Properties predicted by machine learning.

[ML-HSE06 with spin–orbit coupling] junction between In0.5Al0.5As and AlAs0.75Sb0.25 on GaSb(001) (remark: this method failed a lab check): valence band step from AlAs0.75Sb0.25 to In0.5Al0.5As = -0.1 eV
[ML-HSE06 with spin–orbit coupling] junction between Hg0.4375Cd0.5625S and InP on InP(001) (remark: this method failed a lab check): valence band step from InP to Hg0.4375Cd0.5625S = -0.5 eV
[ML-HSE06 with spin–orbit coupling] InAs0.375P0.5625Sb0.0625/Al0.6875Ga0.3125As0.25Sb0.75 on AlAs0.9375P0.0625(001) (remark: this method failed a lab check): valence band step from Al0.6875Ga0.3125As0.25Sb0.75 to InAs0.375P0.5625Sb0.0625 = -0.5 eV
[ML-HSE06 with spin–orbit coupling] junction between Al0.25Ga0.75Sb and In0.25Ga0.75As0.6875Sb0.3125 on In0.375Al0.625As(001) (remark: this method failed a lab check): valence band step from In0.25Ga0.75As0.6875Sb0.3125 to Al0.25Ga0.75Sb = 0.4 eV
[ML-HSE06 with spin–orbit coupling] junction between In0.3125Al0.3125Ga0.375P and AlP on GaAs(001) (remark: this method failed a lab check): valence band step from AlP to In0.3125Al0.3125Ga0.375P = 0.3 eV
[ML-HSE06 with spin–orbit coupling] junction between In0.5Ga0.5P and In0.375Ga0.625P on GaAs0.3125P0.6875(001) (remark: this method failed a lab check): valence band step from In0.375Ga0.625P to In0.5Ga0.5P = 0.0 eV
[ML-HSE06 with spin–orbit coupling] junction between ZnSe and In0.125Al0.875As0.4375Sb0.5625 on InP(110) (remark: this method failed a lab check): valence band step from In0.125Al0.875As0.4375Sb0.5625 to ZnSe = -1.1 eV
[ML-HSE06 with spin–orbit coupling] junction between In0.125Ga0.875As0.625Sb0.375 and In0.6875Al0.0625Ga0.25As on InP(001) (remark: this method failed a lab check): valence band step from In0.6875Al0.0625Ga0.25As to In0.125Ga0.875As0.625Sb0.375 = 0.3 eV